ML estimates for possibly hypothetical materials (not simulated directly)

ML-r²SCAN run on Y₃CuSnS₇ (P6₃) finished: vibrational Helmholtz energy A_vib at 298 K = -12 meV per atom
ML-r2SCAN+rVV10 run on SrCa₂Se₃ (Immm) finished: vibrational Helmholtz energy A_vib at 298 K = -33 meV per atom
ML-r²SCAN run on Rb₂NaPO₄ (Cmc2₁) finished: vibrational Helmholtz energy A_vib at 298 K = 23 meV per atom
ML-r²SCAN run on Mg₂Pb₃O₈ (P2₁/c) finished: vibrational Helmholtz energy A_vib at 298 K = 29 meV per atom
ML-r²SCAN run on In₂WO₆ (P2₁2₁2₁) finished: vibrational Helmholtz energy A_vib at 298 K = 38 meV per atom
ML-r²SCAN run on FrKLi₄Sb₂ (Fm3̄m) finished: vibrational Helmholtz energy A_vib at 298 K = -31 meV per atom
ML-r2SCAN+rVV10 run on SrCaSn₂Te₄ (P2/m) finished: vibrational Helmholtz energy A_vib at 298 K = -69 meV per atom
ML-r2SCAN+U run on CdNiW₂O₈ (P1) finished: vibrational Helmholtz energy A_vib at 298 K = 42 meV per atom
ML-r²SCAN run on CuMgAlTe₃ (R3) finished: vibrational Helmholtz energy A_vib at 298 K = -37 meV per atom
ML-r²SCAN run on MoRe₂Si (Fm3̄m) finished: vibrational Helmholtz energy A_vib at 298 K = -5 meV per atom
ML-r²SCAN run on VO2 (C2) finished: vibrational Helmholtz energy A_vib at 298 K = 53 meV per atom
ML-r²SCAN run on Sr₂YAlO₅ (Cmc2₁) finished: vibrational Helmholtz energy A_vib at 298 K = 31 meV per atom
ML-r²SCAN run on TaAg₃ (Pm3̄m) finished: vibrational Helmholtz energy A_vib at 298 K = -49 meV per atom
ML-r²SCAN run on AsO2 (C2) finished: vibrational Helmholtz energy A_vib at 298 K = 45 meV per atom
ML-r²SCAN run on Nb2Ir2GaP (I-42d) finished: vibrational Helmholtz energy A_vib at 298 K = -7 meV per atom
ML-r²SCAN run on CrPO4 (Cm) finished: vibrational Helmholtz energy A_vib at 298 K = 80 meV per atom